Rough figures, taken from calculations and perturbed at random

{"compound": "α-Al2O3", "space_group": "R-3c", "system": "complex of N at an O site and a H_i interstitial", "method": "approximate HSE06", "remark": "N_O–H_i(+4) may not be converged; the host may rearrange around N_O–H_i(+4)", "transition level below conduction band (+4/+2) [eV]": 7.43}
{"compound": "wurtzite GaN", "space_group": "P63mc", "system": "C_N-Sn_Ga complex", "method": "approximate HSE06", "energy lowering upon pairing, C_N(-1) + Sn_Ga(+1) → C_N–Sn_Ga(0) [eV]": 1.26}
{"compound": "m-ZrO2", "system": "Hf_Zr substitutional defect in the first coordination shell of the Si-on-Zr substitution", "method": "approximate HSE06", "remark": "some electrons of Hf_Zr–Si_Zr(-2) may be the host's own; some electrons of Si_Zr(-2) may be the host's own", "binding energy of the pair in charge state -2 [eV]": 0.06}
{"compound": "4H-SiC", "space_group": "P63mc", "system": "B occupying one Si site adjacent to Be substituting for Si", "method": "approximate HSE06", "energy of the 0/-1 transition above the valence band top [eV]": 0.19}
{"compound": "monoclinic Ga2O3", "system": "N substituting for O immediately neighbouring Li at a site normally held by Ga", "method": "approximate HSE06", "binding energy of the pair in charge state +1 [eV]": 2.35}
{"compound": "m-HfO2", "system": "complex of a lanthanum atom occupying a hafnium site and a vacancy on the oxygen site", "method": "approximate HSE06", "(+2/+1) level measured from the valence band maximum [eV]": 0.23}
{"compound": "silicon", "system": "Te-on-Si substitution with the S_Si substitutional defect as its nearest neighbour", "method": "approximate HSE06", "transition level for +1/0 relative to the VBM [eV]": 0.63}
{"compound": "InP", "space_group": "F-43m", "system": "C migration by the interstitial mechanism, zinc-blende, charge 0, unpaired electrons: 2", "method": "approximate HSE06", "remark": "If the spin changes on the way, to 0 unpaired electrons, the barrier in r2SCAN could be as low as 1.05 eV; If the spin changes on the way, to 0 unpaired electrons, the barrier in HSE06 could be as low as 1.12 eV", "long-range migration barrier (in all three dimensions) [eV]": 1.58}
{"compound": "wurtzite AlN", "space_group": "P63mc", "system": "Ca on Al's site next to Li on Al's site", "method": "approximate HSE06", "binding energy with pair and constituents neutral [eV]": 1.3}
{"compound": "bulk hexagonal BN", "system": "Si in place of one B atom paired with the B vacancy", "method": "approximate HSE06", "remark": "v_B can rearrange into a lower defect", "binding energy (attraction positive) for Si_B(0) + v_B(-2) → Si_B–v_B(-2) [eV]": 2.55}
{"compound": "HfZrO4", "space_group": "Pc", "system": "interstitial B, q = +3, ordered ferroelectric", "method": "approximate r2SCAN", "migration barrier (along [1 0 0]) [eV]": 0.75}